ML-DFT (r2SCAN) predicts that a (310)-oriented Lu3AsSe3 surface (I4132) has a valence band maximum below the vacuum level of 4.96 eV. ML-r2SCAN with HSE06's shift gives melt-quenched amorphous silicon yttrium magnesium oxynitride (Y/(Si+Y+Mg) = 0.31, Mg/(Si+Y+Mg) = 0.04, N/(N+O) = 0.3) (remark: a learned potential made the glass; this method failed a lab check) an estimated band gap energy by the Tauc method of 4.96 eV. ML-r2SCAN+rVV10 gives Mg2Be3O5 (Cmc21) a ΔH_f of -2.94 eV per atom. ML-HSE06 on a learned potential's paths predicts that Va_Zn migration in Zn3TeS2 (Fdd2) (ion charge: 3, path: the easiest) has a migration barrier of 0.95 eV. ML-DFT (r2SCAN) gives Cu7FeO8 (F-43m) a modulus of rigidity (G) of 29.8 GPa. ML-r2SCAN+U gives nickelous sulfate (Pmn21) a conduction-band effective mass of 17.7 m_e. ML-r2SCANh predicts that BiTaO4 (Pnna) (remark: without LO-TO splitting) has a maximum zone-center phonon frequency (no LO-TO splitting) of 898 1/cm. ML-r2SCAN+U predicts that Ca3Ti3Fe4Sn3P13O54 (R3c) (remark: without LO-TO splitting) has a maximum zone-center phonon frequency (no LO-TO splitting) of 1254 1/cm. ML-DFT (r2SCAN) predicts that a (0001)-oriented Sc6RuAl2 surface (P-62m) has a vacuum work function of 3.01 eV. ML-r2SCAN with HSE06 band edges gives a Li-on-Zn substitution (Li_Zn) in ZnAlON (Pmc21) (remark: further charges may be stable) a trap level E_t − E_v (1-/0) of 1.33 eV. ML-r2SCAN+U and HSE06 gives Ni7Rh2O10 (P-1) a static k value of 11.2. ML-r2SCAN+U and HSE06 predicts that Pr2GaIrO6 (P21/c) has an ion-clamped dielectric constant of 5.08. ML-DFT (r2SCAN) predicts that Ca12Nd2AgOsAu2O22 (Cm) has a modulus of rigidity (G) of 47.0 GPa. ML-r2SCAN with HSE06 band edges predicts that an In antisite on the Al site (In_Al) in SrInAlS4 (P4/nbm) (remark: further charges may be stable) has a trap level E_t − E_v (0/1+) of 0.15 eV. ML-DFT (r2SCAN) predicts that Sr2Pd7 (R-3m) has a compression modulus of 110 GPa. ML-r2SCAN+rVV10 gives the Ir (110)/monolayer MoSSe (S side down) contact an unrelaxed work of separation W_sep of 1.93 J/m^2.